crystal & space group & case & theory & remark & result \\
\hline
orthorhombic CaSc₂O₄(100)/TiSi₂(001) (Cmcm) & - & - & ML-r2SCAN+rVV10 & this method failed a lab check & interfacial work of separation 1.14 J m-2 \\
orthorhombic RhBaCl & Immm & - & ML-r2SCAN+rVV10 & - & predicted band gap E_g 0.00 eV \\
hexagonal Y₂Si₃O₉ & P6₃/m & Si vacancy & ML-r2SCAN with HSE06 band edges & further charges may be stable & ε(0/−) − E_v 2.63 eV \\
orthorhombic Bi₂Rh₂VY & Pmn2₁ & - & ML-r2SCAN meta-GGA & - & ε_elec from r2SCAN 22.0 \\
CsCl-type TlCl(110)/hexagonal BeO(0001)A & - & - & ML-r2SCAN+rVV10 & this method failed a lab check & interfacial work of separation 0.86 J m-2 \\
tetragonal WZn₃O₆ & I4̄2m & - & ML-r2SCAN+rVV10 & - & predicted band gap E_g 2.41 eV \\
hexagonal ScB₂(101̄1)/monoclinic TaSe₃(101̄) & - & - & ML-r2SCAN+rVV10 & this method failed a lab check & interfacial work of separation 1.14 J m-2 \\
ScCu₂Ga on BeTe(001) & - & - & ML-r2SCAN meta-GGA & - & interfacial energy per unit area (γ_int) -0.03 J m-2 \\
triclinic Bi₃SbO₇ & P1̄ & substitutional C impurity at the Sb site & ML-HSE06 hybrid DFT & further charges may be stable & ε(0/−) − E_v 0.73 eV \\
monolayer antimonene/Cu(111) interface & - & - & ML-r2SCAN+rVV10 & - & unrelaxed work of adhesion 1.23 J m-2 \\
interface between Cu(001) and YF₃(010) & - & - & ML-r2SCAN+rVV10 with HSE06 band edges & - & electron Schottky barrier 3.67 eV \\
amorphous Al54As46 oxynitride with 27% N & - & - & ML-HSE06 hybrid DFT & a learned potential made the glass & predicted E_g including tail states 3.73 eV \\